Estimates for ideal, clean interfaces

body-centered cubic Ta (111) grown on rhombohedral InSe (0001) | surrogate r²SCAN+rVV10 (remark: this method failed a lab check: work of separation) | work of separation 2.05 J/m²
Pm-3m K3OI(110) on Fd-3m Gd2Ti2O7(110) | surrogate r²SCAN+rVV10 | work of separation 0.57 J/m²